1. TaAlSrBaO6 (F-43m), interstitial copper atom: an ML model of the study of a defect (r2SCAN, against HSE06's band edges) (remark: further charges may be stable) defect's formation energy in mid-gap, under the growth that favours it 4.78 eV
2. Al2Ba3F12 (Pnnm), interstitial hydrogen atom, at the defect's most favorable μ limit: ML-r2SCAN with HSE06 band edges (remark: further charges may be stable) formation energy with Fermi level in mid gap 1.27 eV
3. orthorhombic CaKF3 (Pnma), neodymium substitutional on calcium, at the defect's most favorable μ limit: ML-r2SCAN with HSE06 band edges (remark: further charges may be stable) formation energy with Fermi level in mid gap -2.22 eV
4. SnCd2GeP4 (I-4), indium substitutional on cadmium, at the defect's most favorable μ limit: ML-r2SCAN with HSE06 band edges (remark: further charges may be stable) formation energy with Fermi level in mid gap 0.04 eV